Surrogate-model predictions

estimated r2SCAN+rVV10 gives P42/mnm IrO2(100) on R-3m NaLuS2(10-14) (remark: this method failed a lab check: work of separation) a work of separation of 0.9 J/m².
estimated r2SCAN+rVV10 gives RuAl2(101) (Fddd) on argon(100) (Fm-3m) a work of separation of 0.2 J/m².